Q: What does ML-r2SCAN meta-GGA give for Pd2Zn7Ti18Sc3 (P222)?
A: The plasma frequency ωp is 1.55 eV.

Q: What does ML-r2SCAN meta-GGA give for NpYK2O6 (Fm-3m)?
A: The formation enthalpy is -2.89 eV atom⁻¹.

Q: What does ML-r2SCAN with HSE06 band edges give for LaGa2 on AlN(0001) (remark: this method failed a lab check)?
A: The φBn is 2.28 eV.

Task: estimate the ML-r2SCAN meta-GGA result for the (11-26) surface of SrCu2As (R-3m).
Answer: WF 3.28 eV

Q: What does ML-r2SCAN with hybrid band edges give for an a-Ca0.9Hf0.1O1.1/GaN stack (remark: a learned potential made the glass; this method failed a lab check)?
A: The ΔEc (barrier for electrons) is 1.15 eV.

Q: What does ML-r2SCAN+rVV10 with HSE06 band edges give for a missing Ca atom in SnCaB2S6 (R-3) (remark: further charges may be stable)?
A: The (0/−) thermodynamic transition level above the valence band edge is 0.84 eV.

Task: estimate the ML-r2SCAN+rVV10 with HSE06 band edges result for a Nb5N6 (10-12) contact on P (010) (remark: this method failed a lab check).
Answer: φBn 0.16 eV

Q: What does ML-HSE06 + SOC give for the Hg0.375Cd0.125Mg0.5Te/Mg0.5625Cd0.4375Te heterojunction, strained to Hg0.125Cd0.875Te (001) (remark: this method failed a lab check)?
A: The valence band step from Cd0.4375Mg0.5625Te to Hg0.375Cd0.125Mg0.5Te is 0.25 eV.